However they are worded, all statements below give machine-learned estimates of the named method's results, not calculations or measurements. Some random noise has been added.

With exchange and correlation described by estimated HSE06, the binding energy (separated minus paired, all defects neutral) for SiGe, ordered as zinc blende (the real alloy is random) with a single Mn atom replacing Si sitting right next to one Ru atom in an interstitial position is 2.0 eV.
The segregation energy (dopant energy at the best interface site minus that inside the semiconductor) that estimated r2SCAN assigns to the Ag_i defect at the NbC/Si(001) interface (remark: an idealized interface) is -2.0 eV.
The estimated HSE06 result for the attachment energy (one extra neutral interstitial joining a neutral cluster, positive if bound) of a dopant-vacancy complex of composition P2V in Si (Fd-3m) after capturing the Cr interstitial is about 3.1 eV.
Result for the product of an interstitial O atom falling into a single O vacancy in CeO2, estimated HSE06 level, neutral-pair binding energy: 4.9 eV.
